Estimated by a model fitted to DFT

Task: estimate the ML-r²SCAN+rVV10 result for Co2MnSi (110) deposited on WS2 (0001) (remark: this method failed a lab check: work of separation).
Answer: work of separation 0.62 J/m²

Q: What does ML-r²SCAN+rVV10 give for Ca (001)/TiO2-ended SrTiO3 (001) (remark: this method failed a lab check: a work of adhesion's change between two substrates)?
A: The work of separation is 2.65 J/m².

Task: estimate the ML-r²SCAN+rVV10 result for AgMg (110)/YTaO4 (−111) (remark: this method failed a lab check: a work of adhesion's change between two substrates).
Answer: work of separation 0.8 J/m²

Q: What does ML-r²SCAN+rVV10 give for Pt (110) deposited on Nb5B6 (010)?
A: The work of separation is 5.84 J/m².

Task: estimate the ML-r²SCAN+rVV10 result for Rh (111)/TaB (101) (remark: this method has passed no lab check, and failed one on pairs that react).
Answer: work of separation 4.73 J/m²

Q: What does ML-r²SCAN+rVV10 give for CoAl(110) on BN(110) (zinc blende structure) (remark: this method failed its lab check)?
A: The work of separation is 2.08 J/m².

Q: What does ML-r²SCAN+rVV10 give for Pt3Ge (101) deposited on Pt (111)?
A: The work of separation is 3.62 J/m².

Q: What does ML-r²SCAN+rVV10 give for hexagonal MoTe2 (0001) deposited on Sr2NI (0001)?
A: The work of separation is 0.18 J/m².